Estimates from a network trained on simulations for real and hypothetical materials.

We ran ML-r²SCAN on a film of Y₅Si₃ on ZnS(110) and found that its interface energy is -1.62 J m⁻². When a film of Sc₅Si₃ on InGaP₂(001) is calculated with ML-r²SCAN, the interface energy is -0.78 J m⁻². We ran ML-r²SCAN on a film of SrVO₃ on GaAs(110) and found that its interface energy is -0.14 J m⁻². We ran ML-r²SCAN on a film of PtSb on Si(100), with interfacial Bi and found that its interface energy is 0.36 J m⁻². We ran ML-r²SCAN on a film of TaN on BAs(110) and found that its interface energy is -0.19 J m⁻². When a film of NiAl on InGaP₂(001) is calculated with ML-r²SCAN, the interface energy is 1.06 J m⁻². When BaSi on 6H-SiC(000-1) is calculated with ML-r²SCAN, the interface energy is 1.78 J m⁻². We ran ML-r²SCAN on a film of Hf on GaN(10-10) and found that its interface energy is -2.57 J m⁻².